Compound  Space group  Method  Phonon free energy at 100 K [meV atom⁻¹]
CaSi4C4  R-3m  ML-r²SCAN  95
Ba2CoSbO6  C2/m  ML-r²SCAN+U  53
CeHgF6  R-3  ML-r²SCAN  32
MnRhF5  C2/c  ML-r²SCAN+U  49
Ni2PdPtO6  Pnma  ML-r²SCAN+U  69
AgZn2AsSe4  I-42m  ML-r²SCAN  17
KTa(PO4)2  C2/m  ML-r²SCAN  85
TmPuO4Li  P-1  ML-r²SCAN  58
Rb2CuVS4  Fddd  ML-r²SCAN+rVV10  30
RhPt2P6  Pbca  ML-r²SCAN  52
Ca3SnO  Pm-3m  ML-r²SCAN  33
TaP2O6F3  C2/c  ML-r²SCAN+rVV10  86